| crystal | symmetry | case | theory | remark | result |
|---|---|---|---|---|---|
| ordered CdSe₀.₅S₀.₅ | P-4m2 | N substitutional on S (N_S) | ML-r²SCAN+rVV10 with HSE06 band edges | further charges may be stable | trap level Et − Ev (0/-1) 0.42 eV |
| Si₄AuZn | I422 | - | ML-r²SCAN | - | estimated band gap 0.00 eV |
| YCu₅In₇ intermetallic | Imm2 | - | ML-r²SCAN | - | free-carrier plasma frequency 4.78 eV |
| α-Cr | - | dilute Sc solute | ML-r²SCAN | - | dissolution energy from the elemental solute 1.50 eV |
| Hf₂Zr₄Mn₃Ir₃Pt₆ | P-6m2 | - | ML-r²SCAN | - | formation energy -0.95 eV/atom |
| amorphous Te₀.₅₇Ti₀.₃₆Nb₀.₀₇O₂.₀₃ | - | - | ML-r²SCAN | a learned potential made the glass | static dielectric constant 24.6 |
| BaLiAlTe₂Se₂ | I4 | - | ML-r²SCAN | - | ε_elec from r2SCAN 7.12 |
| crystalline Mo₃CuN₄ on an a-Al₂O₃ substrate, with 2 interfacial O atoms per nm² | - | - | ML-r²SCAN | a learned potential made the glass; this method failed a lab check | metal gate effective work function 4.43 eV |